Estimates for ideal, clean interfaces

Formula & Method & Remark & Result \\
\hline
Ce(001) on Ta3N5(011) (pseudobrookite structure) & ML-estimated r2SCAN+rVV10 & this method failed its lab check & ideal work of separation (W$_{sep}$) 2.95 J m⁻² \\
Pm-3m SmRh(100) on F-43m ZnTe(110) & ML-estimated r2SCAN+rVV10 & this method failed a lab check: work of separation & separation work 1.93 J m⁻² \\
MnAs(10-10) [P6$_3$/mmc]/CoAl$_2$O$_4$(100) [Fd-3m] & ML-estimated r2SCAN+rVV10 & this method failed a lab check: work of separation & separation work 1.57 J m⁻² \\
ZrRh$_3$(100) [Pm-3m]/Bi$_2$GeO$_5$(110) [Cmc2$_1$] & ML-estimated r2SCAN+rVV10 & this method failed a lab check: work of separation & separation work 2.54 J m⁻² \\
Fm-3m TbTe(100) on F-43m InP(110) & ML-estimated r2SCAN+rVV10 & this method failed a lab check: work of separation & separation work 0.83 J m⁻² \\
Sc$_5$Si$_3$(10-10) [P6$_3$/mcm]/RbLaSe$_2$(0001) [R-3m] & ML-estimated r2SCAN+rVV10 & this method failed a lab check: work of separation & separation work 0.34 J m⁻² \\
LiTl(110) [Pm-3m]/Bi$_2$S$_3$(100) [Pnma] & ML-estimated r2SCAN+rVV10 & this method failed a lab check: work of separation & separation work 0.74 J m⁻² \\
Pt$_2$Ge$_3$(201) [Pnma]/MnPd(110) [P4/mmm] & ML-estimated r2SCAN+rVV10 & - & separation work 2.75 J m⁻² \\
Cmcm CaTi2O4(001) on F-43m BeSe(110) & ML-estimated r2SCAN+rVV10 & this method failed a lab check: work of separation & separation work 0.89 J m⁻² \\
I4/mcm W5Si3(110) on Fm-3m CaTe(100) & ML-estimated r2SCAN+rVV10 & this method failed a lab check: work of separation & separation work 1.3 J m⁻² \\
Mo$_2$C(101) [Pbcn]/Zn(0001) [P6$_3$/mmc] & ML-estimated r2SCAN+rVV10 & - & separation work 2.97 J m⁻² \\
Zr(0001) on a molybdenum disilicide-structured WSi$_2$(101) substrate & ML-estimated r2SCAN+rVV10 & this method has passed no lab check, and failed one on pairs that react & ideal work of separation (W$_{sep}$) 4.18 J m⁻² \\
SrMg(110) [Pm-3m]/V$_3$B$_2$(201) [P4/mbm] & ML-estimated r2SCAN+rVV10 & - & separation work 2.38 J m⁻² \\
Mo$_3$Ga(111) [Pm-3n]/FePd(101) [P4/mmm] & ML-estimated r2SCAN+rVV10 & - & separation work 3.81 J m⁻² \\
Pnma ZrGe(001) on P42/mnm CrO2(110) & ML-estimated r2SCAN+rVV10 & - & separation work 2.41 J m⁻² \\
ScSe(100) [Fm-3m]/Mo$_2$N(001) [I4$_1$/amd] & ML-estimated r2SCAN+rVV10 & - & separation work 1.66 J m⁻² \\
Pt$_2$Si$_3$(0001) [P6$_3$/mmc]/Nd$_2$O$_3$(01-11) [P-3m1] & ML-estimated r2SCAN+rVV10 & this method failed a lab check: work of separation & separation work 1.82 J m⁻² \\
YbHg(100) [Pm-3m]/HfSi$_2$(010) [Cmcm] & ML-estimated r2SCAN+rVV10 & - & separation work 3.02 J m⁻² \\
LaZn$_5$(0001) [P6/mmm]/CoSi$_2$(110) [Fm-3m] & ML-estimated r2SCAN+rVV10 & - & separation work 2.7 J m⁻² \\
Ru(0001) [P6$_3$/mmc]/Co$_2$AlSi$_2$(11-20) [P-3m1] & ML-estimated r2SCAN+rVV10 & - & separation work 4.31 J m⁻² \\
Pm-3m Pd3Sn(100) on Cmmm BiTi8O7(010) & ML-estimated r2SCAN+rVV10 & - & separation work 2.88 J m⁻² \\
LiO(11-20) [P6$_3$/mmc]/RbCl(110) [Fm-3m] & ML-estimated r2SCAN+rVV10 & - & separation work 0.52 J m⁻² \\
Sm(0001) [P6$_3$/mmc]/ThN(111) [Fm-3m] & ML-estimated r2SCAN+rVV10 & - & separation work 3.07 J m⁻² \\
Ir$_3$Si(110) [I4/mcm]/CuTe(001) [Pmmn] & ML-estimated r2SCAN+rVV10 & - & separation work 1.83 J m⁻² \\